Approximate values from a learned model.

With ML-DFT-r2SCAN, we obtain for the interface between Mo3Re and HfO2, with 2 interfacial O atoms per nm² (remark: a learned potential made the glass) a unrelaxed work of separation of 3.0 J/m².
With ML-r²SCAN+U on a learned potential's paths, we obtain for Ba vacancy (V_Ba) diffusion in BaCaS2 [Cmcm] (ion charge: 2, path: the easiest) a migration barrier of 1.4 eV.
With ML-DFT-r2SCAN, we obtain for Tl in Pd at 550 K a free energy of segregation to grain boundaries of -0.3 eV.
Calculations on ZrRuSi on H-terminated diamond(001) with ML-DFT-r2SCAN yield an interface energy of 2.1 J/m².
With ML-RPBE, we obtain for a (010)-oriented LaRu3Hf6 surface [Cmcm] an adsorption energy of N by RPBE of -1.9 eV.
Calculations on Sn on Tb's site in Tb2S3 [Pnma] with ML-r²SCAN with HSE06 band edges (remark: further charges may be stable; 4f levels left out) yield a transition level above valence band (+1/0) of 0.8 eV.
Calculations on C6O3N6 [P63/m] (at 300 K) with ML-DFT-r2SCAN yield an isotopically pure lattice thermal conductivity of 6 W/(m K).
With ML-r²SCAN+U, we obtain for Ir(HF2)3 [Im-3] a formation energy of -1.6 eV per atom.